{"compound": "BiInSeS2", "space_group": "P21/m", "system": "In on S's site", "method": "ML-r2SCAN with HSE06 band edges", "remark": "further charges may be stable", "(0/-1) acceptor level above the valence band [eV]": 1.46}
{"compound": "ZnTiO3", "space_group": "R-3", "system": "Li on Zn's site", "method": "ML-r2SCAN with HSE06 band edges", "remark": "further charges may be stable", "(0/-1) acceptor level above the valence band [eV]": 0.62}
{"compound": "SrSnO3 (strontium stannate)", "space_group": "Pnma, orthorhombic", "system": "palladium on the strontium site", "method": "ML-r2SCAN with HSE06 band edges", "remark": "further charges may be stable", "(0/-1) acceptor level above the valence band [eV]": 3.25}
{"compound": "Ag2MgCO4", "space_group": "I-4, tetragonal", "system": "silver on the magnesium site", "method": "ML-r2SCAN with HSE06 band edges", "remark": "further charges may be stable", "(0/-1) acceptor level above the valence band [eV]": 1.54}
{"compound": "Cs2S2", "space_group": "P-62m", "system": "F on S's site", "method": "ML-r2SCAN+rVV10 with HSE06 band edges", "remark": "further charges may be stable", "(0/-1) acceptor level above the valence band [eV]": 1.06}
{"compound": "Zn3Te2Se", "space_group": "Cc, monoclinic", "system": "nickel on the zinc site", "method": "ML-DD-RSH-CAM", "remark": "further charges may be stable", "(0/-1) acceptor level above the valence band [eV]": 1.67}
{"compound": "Na2HgO2", "space_group": "I4/mmm, tetragonal", "system": "carbon on the oxygen site", "method": "ML-HSE06", "remark": "further charges may be stable", "(0/-1) acceptor level above the valence band [eV]": 2.86}
{"compound": "SrZn2(AsO4)2", "space_group": "P21/c, monoclinic", "system": "arsenic vacancy", "method": "ML-HSE06", "remark": "further charges may be stable", "(0/-1) acceptor level above the valence band [eV]": 2.88}